| Formula | Space group | System | Method | Remark | ε(0/-1) − E<sub>v</sub> [eV] |
|---|---|---|---|---|---|
| Y<sub>2</sub>OCl<sub>3</sub> | C2/m, no. 12 | vanadium replacing yttrium | ML-DD-RSH-CAM | further charges may be stable | 1.41 |
| Ge<sub>2</sub>N<sub>2</sub>O | Cmc2<sub>1</sub>, no. 36 | zinc replacing germanium (Zn<sub>Ge</sub>) | ML-r2SCAN | further charges may be stable | 1.42 |
| MgInGeAs<sub>3</sub> | Cm, no. 8 | manganese replacing arsenic (Mn<sub>As</sub>) | ML-HSE06 | further charges may be stable | 0.26 |
| Hf<sub>3</sub>GeO<sub>8</sub> | I-42m, no. 121 | nitrogen replacing oxygen (N<sub>O</sub>) | ML-r2SCAN with HSE06 band edges | further charges may be stable | 1.86 |
| SrLaEuNbO<sub>6</sub> | P-1, no. 2 | niobium vacancy defect (Vac<sub>Nb</sub>) | ML-r2SCAN with HSE06 band edges | further charges may be stable | 0.58 |
| RbNaS2O7 | P-1 | interstitial Rb | ML-DD-RSH-CAM | further charges may be stable | 8.64 |
| Ca<sub>3</sub>PbS<sub>4</sub> | P2<sub>1</sub>/m, no. 11 | calcium on the sulfur site (Ca<sub>S</sub>) | ML-r2SCAN with HSE06 band edges | further charges may be stable | 2.13 |
| MgZnSn<sub>2</sub>As<sub>4</sub> | I-4, no. 82 | nickel replacing tin (Ni<sub>Sn</sub>) | ML-r2SCAN+rVV10 with HSE06 band edges | further charges may be stable | 0.42 |
| Ca3ZrSi2O9 | P21/c | Li on Ca's site | ML-r2SCAN with HSE06 band edges | further charges may be stable | 1.46 |
| SrMg2Bi2 | P-3m1 | C on Bi's site | ML-HSE06 | further charges may be stable | 0.01 |
| RuSbO4 | #33 | hydrogen at an interstitial site (H_i) | ML-HSE06 | further charges may be stable | 1.63 |
| Sr<sub>2</sub>GaAlSe<sub>5</sub> | Cmc2<sub>1</sub>, no. 36 | iron replacing gallium (Fe<sub>Ga</sub>) | ML-r2SCAN+rVV10 with HSE06 band edges | further charges may be stable | 1.38 |
| AgGaCr<sub>4</sub>S<sub>8</sub> | F-43m, no. 216 | gallium vacancy defect (Vac<sub>Ga</sub>) | ML-HSE06 | further charges may be stable | 0.55 |
| Sr3Sc4O9 | R-3m | interstitial Sc | ML-DD-RSH-CAM | further charges may be stable | 5.95 |
| Ag<sub>3</sub>SbSe<sub>4</sub> | Pmn2<sub>1</sub>, no. 31 | silicon replacing antimony (Si<sub>Sb</sub>) | ML-r2SCAN+rVV10 with HSE06 band edges | further charges may be stable | 0.05 |
| Ga4TiO8 | C2/m | Cr on Ga's site | ML-HSE06 | further charges may be stable | 3.89 |
| W<sub>2</sub>O<sub>3</sub>(PO<sub>4</sub>)<sub>2</sub> | Pnma, no. 62 | iron replacing tungsten (Fe<sub>W</sub>) | ML-r2SCAN with HSE06 band edges | further charges may be stable | 1.91 |
| Rb2PtCl6 | Fm-3m, #225 | Pt-site vanadium | ML-r2SCAN+rVV10 with HSE06 band edges | further charges may be stable | 2.56 |
| ThCl4 | I41/amd | Y on Th's site | ML-HSE06 | further charges may be stable | 0.82 |
| YAlSe3 | Pnma | Se vacancy | ML-r2SCAN with HSE06 band edges | further charges may be stable | 2.09 |
| chalcopyrite Al<sub>0.5</sub>Ga<sub>0.5</sub>P | - | phosphorus on the aluminum site (P<sub>Al</sub>) | ML-HSE06 | further charges may be stable | 2.15 |
| Ga<sub>2</sub>GeSe | I-42d, no. 122 | germanium on the gallium site (Ge<sub>Ga</sub>) | ML-HSE06 | further charges may be stable | 1.27 |
| MgMn<sub>2</sub>As<sub>2</sub> | P-3m1, no. 164 | manganese on the magnesium site (Mn<sub>Mg</sub>) | ML-HSE06 | further charges may be stable | 1.11 |
| stannite Ag<sub>2</sub>CdSnS<sub>4</sub> | - | fluorine replacing sulfur (F<sub>S</sub>) | ML-HSE06 | further charges may be stable | 1.16 |